Rough figures, taken from calculations and perturbed at random.

When Lu_Hf–La_Hf in monoclinic HfO₂ (#14) is treated with approximate PBE0, the pair binding energy ((La_Hf-Lu_Hf)′′ formed from La_Hf′ + Lu_Hf′, energy released on pairing) is -0.5 eV.
The pair binding energy (neutral defects, energy released on pairing) obtained with approximate DFT-HSE06 for Hᵢ–Cl_O in beta-Ga₂O₃ (#12) is about 0.0 eV.
According to approximate DFT-r2SCAN, the work of separation W_sep without relaxation for NiTi on amorphous Al2O3 (remark: a learned potential made the glass) equals about 3.0 J m⁻².
For a system consisting of migration of the F interstitial in zircon-type O₄SiZr (q=-1), the approximate DFT-r2SCAN migration energy (Em) parallel to [0 0 1] is about 0.01 eV.
Approximate HSE06 + SOC VBO (first layer relative to the second layer) for GaSb/Al0.25Ga0.75As0.3125Sb0.6875 on GaSb(001): about 0.1 eV.
Within approximate HSE06 + SOC, the CBO (second layer relative to the first layer) for AlAs/GaAs₁₋ₓSbₓ (x = 0.125) (substrate: GaAs(110)) comes to about 0.15 eV.
The approximate DFT-r2SCAN data give the E_mig for 3D diffusion for migration of the Sn_In–V_In pair in InP (q=-2) as 1.88 eV.
What does approximate r²SCAN (VASP, on a learned potential's structure, cutoff ev: 450, mesh ang: 32, semicore: True) give for the segregation energy per defect of a Σ5(310) grain boundary in W with O in hole 1? about -3.41 eV.
If you need the W_sep for Pt₂Si₃ (0001) grown on monoclinic Al₂O₃ (100) (remark: this method failed a lab check: work of separation), approximate r²SCAN+rVV10 gives 0.34 J m⁻².
For reference, the approximate DFT-r2SCAN CBO (InAs relative to GaSb) for the InAs/GaSb(001) interface is -1.0 eV.
For migration of the La_Sn–V_Sn pair in rutile O₂Sn (q=-5) (remark: The guest and the vacancy have formal charges of one sign, so they may repel, and be kept together only by the definition), the activation barrier for 3D migration (upper bound) at the approximate DFT-r2SCAN level of theory is about 4.11 eV.
For Cᵢ–C_Si in 4H-CSi, we find the approximate DFT-HSE06 pair binding energy ((C_Si-Cᵢ)•• formed from C_Si× + Cᵢ••, energy released on pairing) to be about 3.77 eV.
In this work, the trap depth Ec − Et (+3/+2) for Hᵢ–La_Al in corundum (Al₂O₃) (remark: the host may rearrange around La_Al–H_i(+3)) at the approximate DFT-HSE06 level is 8.5 eV.
The approximate DFT-HSE06 prediction for the migration energy (Em) parallel to [1 0 0] of K migration by the interstitial mechanism in HfO2 (Pca21, polar orthorhombic, charge +1) is 1.47 eV.
Entry for Ga vacancy in zinc-blende GaP (F-43m) (remark: v_Ga can rearrange into a lower defect): approximate DFT-r2SCAN trap level Et − Ev (−2/−3) = about 0.97 eV.
Checked the approximate DFT-HSE06 donor ionization energy (+1/0) for C_N–Be_B in h-BN (#194) and got 5.8 eV.
As for V_O–Zr_In in bixbyite In₂O₃ (#206), the lowest energy found relative to the nearest-neighbour configuration for defects 4.31 Å apart in charge state +3 with approximate DFT-r2SCAN comes out at about -0.6 eV.
For H_i at the AlAs/GaAs(001) heterointerface (1.56×10¹⁴/cm²) (remark: a nearly equal site gives another shift), the approximate DFT-HSE06 segregation energy E_seg from the GaAs interior is -0.01 eV.
